Values estimated by a neural network for materials that may not exist

ML-r2SCAN+rVV10 run on Ag3AsSe2 in Pbca, (100) surface finished: γ_surf = 0.44 J m-2
ML-r²SCAN run on amorphous Te64Zr27La9 oxide (remark: a learned potential made the glass) finished: dielectric constant κ (static) = 18.8
ML-r²SCAN run on Ca2YSbO6 in P21/c (remark: without LO-TO splitting) finished: highest-frequency Γ mode without LO–TO splitting = 729 cm-1
ML-r²SCAN run on Bi₂SiO₅ in #15 finished: valence-band hole effective mass = 2.41 m_e
ML-r²SCAN run on SrY₃Rh in #6 finished: enthalpy of formation = -0.31 eV atom⁻¹
ML-HSE06 with spin–orbit coupling run on junction between CdS₀.₇₅Te₀.₂₅ and Hg₀.₆₂₅Mg₀.₃₇₅S, coherently strained to (110)-oriented GaAs (remark: this method failed a lab check) finished: barrier height for holes going from CdS₀.₇₅Te₀.₂₅ to Hg₀.₆₂₅Mg₀.₃₇₅S = 0.62 eV
ML-r²SCAN run on C₂H₆AlF₄N₅ in #43 finished: enthalpy of formation = -1.17 eV atom⁻¹
ML-r²SCAN run on Hf₄Sc₂₇V₃N₂₆ in #164 finished: average linear thermal expansion coefficient at 300 K = 7.1 ppm/K
ML-HSE run on Ba₅Pt₂O₉ in #150, N(O) center (remark: further charges may be stable) finished: acceptor level (0/−1) above E_v = 1.66 eV
ML-r²SCAN run on In₂Te₂AsPO₁₂ in #163 finished: valence-band hole effective mass = 2.74 m_e
ML-r²SCAN run on CrF₃ in #204, for T = 300 K finished: lattice thermal conductivity without isotope scattering = 13.6 W/(m·K)
ML-r²SCAN run on Mg₃Rh₂Cu in #65, (Rh_Cu + Cu_Rh) defect complex, charge: 0 finished: formation energy of a close antisite pair = 0.39 eV
ML-r2SCAN+rVV10 run on RbGeSi₂As₃ in #12, (112̄) surface plane finished: γ_surf = 0.43 J m-2
ML-r²SCAN run on BaPbSi₂O₆ in #63 finished: shear modulus of elasticity = 36.5 GPa
ML-HSE run on K5RhO4 in C2/m finished: estimated band gap = 1.97 eV
ML-r2SCAN+rVV10 run on Cs3KBr4 in Cmmm finished: valence-band hole effective mass = 2.94 m_e